Task: estimate the ML-r²SCAN result for Bi and Sb on each other's sites in Bi2SbAsO8 [P-6m2] (charge: 0).
Answer: site-exchange energy for two neighboring atoms 1.98 eV

Q: What does ML-r²SCAN give for the Gd_Ru–Ru_Gd double antisite in monoclinic gadolinium ruthenium oxide (Gd5Ru2O12) [C2/m] (charge: 0)?
A: The site-exchange energy for two neighboring atoms is 3.33 eV.

Q: What does ML-r2SCAN+rVV10 give for In and S on each other's sites in InS [Fm-3m] (charge: 0)?
A: The site-exchange energy for two neighboring atoms is 2.23 eV.

Q: What does ML-r²SCAN give for the Al_Ge–Ge_Al double antisite in orthorhombic aluminum iron tin germanide (Al2Fe3Sn2Ge) [Pnma] (charge: 0)?
A: The site-exchange energy for two neighboring atoms is 0.22 eV.